Learned estimates of DFT results for known or invented materials (not simulated directly):

ML-r2SCAN run on (114) NiAu7 surface (I4/mmm, no. 139) finished: workfunction = 5.2 eV
ML-r2SCAN run on (211) Sc4FeIr3 surface (I4/mmm, no. 139) finished: workfunction = 3.4 eV
ML-r2SCAN run on Cr2N (Pbcn), (021) surface finished: workfunction = 3.9 eV
ML-r²SCAN+rVV10 run on (20-1) Ta2VTe6 surface (C2/m, no. 12) finished: workfunction = 4.9 eV
ML-r2SCAN run on (100) MgPdMn surface (Pnma, no. 62) finished: workfunction = 3.4 eV
ML-r2SCAN run on (01-13) Mn3Ru2Rh2Au4O surface (P3m1, no. 156) finished: workfunction = 4.9 eV
ML-r2SCAN run on (10-14) Sc3In2B4 surface (R-3m, no. 166) finished: workfunction = 3.7 eV
ML-r2SCAN run on (001) V3W4Mo4 surface (C2/m, no. 12) finished: workfunction = 4.0 eV
ML-r2SCAN run on (041) ZrGaSi surface (Cmcm, no. 63) finished: workfunction = 4.1 eV
ML-r2SCAN run on (101) Mg9GaBi2 surface (P4/mmm, no. 123) finished: workfunction = 3.6 eV
ML-PBEsol run on (001) MgWO3 surface (Pnma, no. 62) finished: workfunction = 3.8 eV
ML-r2SCAN run on (112) Ca2Mn7In surface (P-4m2, no. 115) finished: workfunction = 3.7 eV